Surrogate-model predictions

ML-estimated DFT (r2SCAN) gives diffusion of interstitial H in rhombohedral LiTaO₃ (R3c) (-1 charge state) a migration barrier of 0.74 eV.
ML-estimated hybrid DFT (HSE06) predicts that a complex of the vanadium interstitial and P on a lattice site in diamond cubic Si (Fd3̄m) has a binding energy (positive if they attract) (P_Si(+1) + vanadium_i(0) + e⁻ → P_Si–vanadium_i(0)) of 0.51 eV.
estimated hybrid DFT (HSE06) gives a complex of Sr incorporated on the Al sublattice and Si incorporated on the Al sublattice in theta-Al₂O₃ a binding energy (positive if they attract) (Fermi level at the valence band's top) of -0.19 eV.
surrogate DFT (r2SCAN) gives diffusion of interstitial Ta in cuprite Cu₂O (Pn3̄m) (+3 charge state) a migration barrier of 0.95 eV.